{"formula": "Li4Ce3YSe8", "sg": "R-3m", "case": "(11-20) surface, from the bulk band edges", "xc": "ML-HSE06", "VBM depth below vacuum [eV]": 5.02}
{"formula": "CoCl2·4H2O", "sg": "P21/c", "xc": "ML-r2SCAN+U", "B0 [GPa]": 25.3}
{"formula": "WSe9O30", "sg": "R-3", "xc": "ML-r2SCAN", "B0 [GPa]": 37.3}
{"formula": "Pd3P/GaN(0001) interface", "xc": "ML-r2SCAN with HSE06 band edges", "remark": "this method failed a lab check", "n-type Schottky barrier height [eV]": 1.16}
{"formula": "BaPdIn", "sg": "C2/m", "xc": "ML-r2SCAN", "shear modulus μ [GPa]": 15.1}
{"formula": "BaGa2PbS6", "sg": "C2/c", "xc": "ML-r2SCAN+rVV10", "hole effective mass [m_e]": 1.26}
{"formula": "TlGa7Al24N32 (010)", "sg": "Cm", "xc": "ML-r2SCAN", "surface energy per unit area [J/m²]": 2.30}
{"formula": "VSi", "sg": "Cmcm", "case": "neutral V vacancy, V-rich", "xc": "ML-r2SCAN", "E_form [eV]": 2.25}
{"formula": "CePdSb", "sg": "I41md", "case": "V(Pd)^{0}, Pd-rich", "xc": "ML-r2SCAN", "E_form [eV]": 1.22}
{"formula": "Ga2O3", "sg": "C2/m", "case": "Cr(Ga)", "xc": "an ML model of the study of a defect (r2SCAN, against HSE06's band edges, with one trapped carrier's self-interaction removed)", "remark": "further charges may be stable", "defect formation energy at mid-gap under the most favorable growth conditions [eV]": -0.04}
{"formula": "KNa2YSi6O15", "sg": "Imma", "case": "Sn(Y)", "xc": "ML-r2SCAN with HSE06 band edges", "remark": "further charges may be stable", "(0/−1) CTL above the VBM [eV]": 4.47}
{"formula": "Na2LaNdSe4 (001)", "sg": "Cm", "xc": "ML-r2SCAN", "surface energy per unit area [J/m²]": 0.41}
{"formula": "SrYAu2 (001)", "sg": "P4/mmm", "xc": "ML-r2SCAN", "surface energy per unit area [J/m²]": 0.77}
{"formula": "amorphous Sb20As5Te68Se7", "xc": "ML-r2SCAN+rVV10", "remark": "a learned potential made the glass", "gravimetric density [g cm⁻³]": 5.75}
{"formula": "Ti5Sn3/3C-SiC(001) interface", "xc": "ML-r2SCAN with HSE06 band edges", "remark": "this method failed a lab check", "n-type Schottky barrier height [eV]": 0.29}
{"formula": "BaLaInMoS7", "sg": "P4/nmm", "xc": "ML-r2SCAN", "remark": "without LO-TO splitting", "top zone-centre optical mode [cm⁻¹]": 440}
{"formula": "orthorhombic OsSb2(010)/tetragonal CuGaSe2(110) interface", "xc": "ML-r2SCAN+rVV10", "remark": "this method failed a lab check", "ideal work of separation [J/m²]": 0.73}
{"formula": "Cd(0001)/Ni2B(112) (CuAl2 type)", "xc": "ML-r2SCAN+rVV10", "remark": "this method failed a lab check", "ideal work of separation [J/m²]": 2.32}
{"formula": "monolayer Sb2Te3 on a Co(10-10) electrode", "xc": "ML-r2SCAN+rVV10", "rigid work of separation [J/m²]": 2.26}
{"formula": "interface of Zn0.3125Cd0.6875S0.25Se0.5625Te0.1875 with Al0.875Ga0.125As0.9375Sb0.0625, pseudomorphic on InAs(110)", "xc": "ML-HSE06 + spin-orbit coupling", "remark": "this method failed a lab check", "hole barrier from the first layer into the second layer [eV]": -0.62}
{"formula": "crystalline TiZrN2 on amorphous Al2O3", "xc": "ML-r2SCAN", "remark": "a learned potential made the glass; this method failed a lab check", "effective metal work function [eV]": 3.21}
{"formula": "Cu2CoGeS4", "sg": "I-4", "xc": "ML-r2SCAN", "hole effective mass [m_e]": 1.30}
{"formula": "Ca2GeO4", "sg": "Imma", "xc": "ML-r2SCAN", "direction-averaged phonon thermal conductivity of the isotopically pure crystal at room temperature from the Boltzmann transport equation with r2SCAN [W/mK]": 7.6}
{"formula": "a-Hf0.8Mg0.2O1.8 deposited on monolayer WSe2", "xc": "ML-r2SCAN with hybrid band edges", "remark": "a learned potential made the glass; this method failed a lab check", "ΔEc (barrier for electrons) [eV]": 1.86}
{"formula": "amorphous SiNH (atomic ratio Si:N:H = 53:25:22, 2.403 g/cc)", "xc": "ML-r2SCAN", "remark": "a learned potential made the glass", "low-frequency dielectric constant": 11.2}
{"formula": "CaSO4", "sg": "Cmcm", "case": "C on O's site, in the growth that favours it most", "xc": "ML-r2SCAN with HSE06 band edges", "remark": "further charges may be stable", "formation energy with the Fermi level at midgap [eV]": 5.35}
{"formula": "CaYAgTe2Se", "sg": "Cmcm", "xc": "ML-r2SCAN and r2SCAN+rVV10", "static εr": 18.7}
{"formula": "ZrTeSe homobilayer", "xc": "ML-r2SCAN+rVV10", "remark": "this method failed a lab check", "W_sep [J/m²]": 0.295}
{"formula": "AlVF3", "sg": "Pm-3m", "xc": "ML-r2SCAN+U", "hole effective mass [m_e]": 13.4}
{"formula": "Ga2Ag6SbS24I11", "sg": "P-1", "case": "(010) surface", "xc": "ML-r2SCAN+rVV10", "VBM depth below vacuum [eV]": 5.68}
{"formula": "ordered Cs0.5Na0.5O (10-12)", "sg": "P63/mmc", "case": "from the bulk band edges", "xc": "ML-HSE06", "VBM depth below vacuum [eV]": 3.34}
{"formula": "Im-3m W(100) on P-43m Cu3NbSe4(100)", "xc": "ML-r2SCAN+rVV10 with HSE06 band edges", "remark": "this method failed a lab check", "n-type Schottky barrier height [eV]": 0.91}